Within ML-HSE06 + spin-orbit coupling, the interface of In0.4375Ga0.5625P with Hg0.0625Mg0.9375S on GaAs(001) (remark: this method failed a lab check) is found to have a conduction band offset of the second layer with respect to the first layer of 0.07 eV.

the interface of In0.125Al0.6875Ga0.1875As with Si0.5Ge0.5 on GaAs(110) was studied in ML-HSE06 + spin-orbit coupling (remark: this method failed a lab check), where its conduction band offset of the second layer with respect to the first layer equals -0.27 eV.